Machine-learning estimates, not calculations

We ran estimated HSE06 on the 1NN complex of a single Sb atom replacing C with the P_C substitutional defect in C (Fd-3m) (remark: shallow levels aren't counted) and found that its transition level above valence band (0/-1) is 4.9 eV.

When Ba on In's site next to a vacancy of Zn in InGaZnO4 (P2/m) (an ordered alloy) is calculated with ML-HSE06 (remark: shallow levels aren't counted), the 0/-2 charge-state transition energy above the VBM is 1.71 eV.

When a nearest-neighbor pair of F in place of one O atom and Cu substituting for Ga in monoclinic Ga2O3 is calculated with estimated HSE06 (remark: shallow levels aren't counted), the ε(0/-1) above the valence band maximum is 2.39 eV.

We ran ML-predicted HSE06 on the O interstitial in the first coordination shell of Li occupying one Hf site in polar orthorhombic HfO2 (remark: shallow levels aren't counted) and found that its E(0/-1) − E_VBM is 1.37 eV.

When Sn substituting for Ti in the first coordination shell of Zn at a site normally held by Ti in rutile TiO2 is calculated with ML-predicted HSE06 (remark: shallow levels aren't counted), the 0/-2 charge-state transition energy above the VBM is 0.64 eV.

When the nearest-neighbour configuration of Al substituting for Si and the F-on-C substitution in 4H-SiC (P63mc) is calculated with ML-predicted HSE06 (remark: shallow levels aren't counted), the ε(+2/0) above the valence band maximum is 1.56 eV.

When a nearest-neighbor pair of a vacant Hf site and a Mn atom occupying a Si site in HfSiO4 (I41/amd) is calculated with ML-predicted HSE06 (remark: shallow levels aren't counted), the location of ε(+3/+2) above the valence band edge is 0.21 eV.

We ran ML-HSE06 on the nearest-neighbour configuration of substitutional Ge on the Si site and Mn at an interstitial site in silicon (remark: shallow levels aren't counted) and found that its transition level above valence band (+2/+1) is 0.34 eV.